Surrogate-model predictions

| Compound | Space group | Case | Method | Remark | Result |
|---|---|---|---|---|---|
| 4H-SiC | - | boron-indium pair (BSi–InC) | ML-estimated HSE06 | - | pair binding energy (B(Si)⁻ + In(C)⁺ -> (B(Si)–In(C))⁰, > 0 is attractive) 2.31 eV |
| theta-Al₂O₃ | - | antimony-copper pair (Sb(Al)–Cuᵢ) | ML-HSE06 | - | pair binding energy (Sb(Al)⁰ + Cuᵢ⁻ -> (Sb(Al)–Cuᵢ)⁻, > 0 is attractive) 1.67 eV |
| molybdenite (MoS₂) | #194 | boron-vacancy pair (BMo–VS) | ML-predicted HSE06 | - | pair binding energy (B(Mo)²⁻ + V(S)⁻ -> (B(Mo)–V(S))³⁻, > 0 is attractive) 0.32 eV |
| baddeleyite (ZrO₂) | - | chlorine-sulfur pair (ClO–SO) | ML-HSE06 | - | pair binding energy (neutral pair from neutral constituents, > 0 is attractive) 0.38 eV |
| alpha-quartz SiO₂ | - | fluorine-lutetium pair (FO–LuSi) | surrogate HSE06 | - | pair binding energy (F(O)⁺ + Lu(Si)⁻ -> (F(O)–Lu(Si))⁰, > 0 is attractive) 2.69 eV |
| polar orthorhombic HfO₂ | #29 | titanium-tungsten pair (TiHf–WHf) | estimated HSE06 | shallow levels aren't counted | trap level E_t − E_v (6-/8-) 6.03 eV |
| diamond-cubic Si | - | Cdᵢ diffusion, charge state +1 | estimated r2SCAN | - | migration barrier 0.64 eV |
| wurtzite GaN | - | fluorine-phosphorus pair (FN–PGa) | ML-estimated HSE06 | - | pair binding energy (neutral pair from neutral constituents, > 0 is attractive) 1.6 eV |
| zinc-blende GaAs | F-43m | Sr on Ga's site next to Ti on Ga's site | ML-estimated HSE06 | - | pair binding energy (Sr(Ga)⁻ + Ti(Ga)⁺ -> (Sr(Ga)–Ti(Ga))⁰, > 0 is attractive) 0.47 eV |
| C | #227 | scandium-hydrogen pair (Sc(C)–Hᵢ) | ML-predicted HSE06 | - | pair binding energy (neutral pair from neutral constituents, > 0 is attractive) 3.27 eV |
| wurtzite AlN | - | iron-tin pair (FeAl–SnAl) | ML-HSE06 | shallow levels aren't counted | trap level E_t − E_v (+/0) 2.75 eV |
| rutile TiO₂ | - | migration of the Si(O)–V(O) pair, charge state 0 | ML-estimated HSE06 | - | migration barrier 1.89 eV |
| β-Ga₂O₃ | - | nickel-oxygen pair (Niᵢ–Oᵢ) | surrogate HSE06 | shallow levels aren't counted | trap level E_t − E_v (0/-) 3.44 eV |